Neural-network predictions for possibly hypothetical materials (not calculations)

Crystal	Space group	Case	Functional	Migration energy [eV]
triclinic Sr₂Ca₃V₃O₁₃	P1̄	Vac_{O} migration, ion charge: 1, path: the easiest	ML-HSE06 on a learned potential's paths	0.7
rhombohedral MgCN₂	R3̄m	Mgᵢ migration, ion charge: 2, path: the easiest	ML-HSE06 on a learned potential's paths	0.3
orthorhombic GdFeN₃	Pnma	V_{Gd} migration, ion charge: 3, path: the easiest	ML-r2SCAN+U on a learned potential's paths	2.7
cubic YTm₃O₆	Ia3̄	V_{O} migration, ion charge: -2, path: the easiest	ML-r2SCAN on a learned potential's paths	1.0
tetragonal Co₄Au₅	I4/mmm	Auᵢ migration, path: the easiest	ML-r2SCAN on a learned potential's paths	0.2
CsAgTeSe2	Cc	Cs migration by the interstitial mechanism, charge: 1, path: the easiest	ML-HSE06 on a learned potential's paths	0.2
orthorhombic RbK₂NpO₅	Immm	V_{O} migration, ion charge: -2, path: the easiest	ML-r2SCAN on a learned potential's paths	0.7
trigonal SrBi₂O₆	P3̄1m	Oᵢ migration, path: the easiest	ML-HSE06 on a learned potential's paths	1.5
tetragonal BaPd₂Bi₂	P4/nmm	V_{Pd} migration, path: the easiest	ML-r2SCAN on a learned potential's paths	0.9
hexagonal Zr₂In	P6₃/mmc	V_{In} migration, path: the easiest	ML-r2SCAN on a learned potential's paths	1.4
cubic CaZn₃Se₄	P4̄3m	V_{Zn} migration, ion charge: 2, path: the easiest	ML-HSE06 on a learned potential's paths	0.8
cubic Mg₃BeSe₄	P4̄3m	V_{Mg} migration, ion charge: 2, path: the easiest	ML-HSE06 on a learned potential's paths	0.7
monoclinic Ge₁₂O₃N₁₄	Cm	V_{N} migration, ion charge: 3, path: the easiest	ML-r2SCAN on a learned potential's paths	1.5
AlPO₄ tridymite	P6₃mc	V_{Al} migration, ion charge: 2, path: the easiest	ML-r2SCAN on a learned potential's paths	1.6
monoclinic Tl₃AsSe₂S₂	C2/m	V_{Tl} migration, ion charge: 1, path: the easiest	ML-HSE06 on a learned potential's paths	0.4
tetragonal AgCd₂InSe₄	I4̄2m	Agᵢ migration, ion charge: 1, path: the easiest	ML-r2SCAN on a learned potential's paths	0.2
tetragonal Sm₂NiO₄	I4/mmm	V_{O} migration, ion charge: -2, path: the easiest	ML-r2SCAN on a learned potential's paths	0.6
orthorhombic Sr₃Mg₃W₂N₈	Pmn2₁	V_{Sr} migration, ion charge: 2, path: the easiest	ML-HSE06 on a learned potential's paths	1.4
monoclinic RbThSe₂F	P2₁/m	V_{Rb} migration, ion charge: 1, path: the easiest	ML-HSE06 on a learned potential's paths	0.7
Li6O2(O2)	C2	Li migration by the vacancy mechanism, charge: 2, path: the easiest	ML-HSE06 on a learned potential's paths	0.3
tetragonal AuInS₂	P4̄m2	V_{Au} migration, ion charge: 1, path: the easiest	ML-r2SCAN on a learned potential's paths	0.6
monoclinic K₆OBr₂Cl₂	C2/m	Kᵢ migration, ion charge: 2, path: the easiest	ML-r2SCAN on a learned potential's paths	0.4
TiZn2	P63/mmc	Zn migration by the interstitial mechanism, path: the easiest	ML-r2SCAN on a learned potential's paths	0.1
triclinic K₂Cr₂O₇	P1̄	V_{K} migration, ion charge: 1, path: the easiest	ML-r2SCAN on a learned potential's paths	0.7